Rough figures, taken from calculations and perturbed at random.

Based on approximate HSE06, the transition level below conduction band (+1/0) for the As–vacancy complex (As_Si–Va_C) in 4H-SiC (#186) is estimated at about 1.60 eV.
Evaluating the transition level below conduction band (-1/-2) for the Pt–H complex (Pt_Si–H_i) in diamond cubic Si (remark: at or just beyond a band edge in HSE06) with approximate HSE06 gives about 0.2 eV.
As for the N–P complex (N_O–P_Si) in HfSiO4 (#141) (remark: N_O–P_Si(-4) has rearranged away from the named sites; some electrons of N_O–P_Si(-4) may be the host's own), the transition level below conduction band (-2/-4) with approximate HSE06 comes out at about 0.4 eV.
Result for F on S's site next to Se on S's site in 2H-MoS2 (P63/mmc) (remark: F_S–Se_S(0) has its parts in two layers; F_S–Se_S(-1) has its parts in two layers), approximate HSE06 level, transition level below conduction band (0/-1): about -0.2 eV.
Our approximate HSE06 estimate of the transition level below conduction band (-1/-2) for the Ga–Mg complex (Ga_Si–Mg_Si) in 4H-SiC (#186) is about 2.42 eV.
Our approximate HSE06 estimate of the transition level below conduction band (+1/0) for the Si–Ti complex (Si_Al–Ti_Al) in w-AlN is about 1.28 eV.
The approximate HSE06 value of the transition level below conduction band (0/-1) for the Si–Cu complex (Si_Hf–Cu_i) in monoclinic HfO2 (#14) is about 0.91 eV.
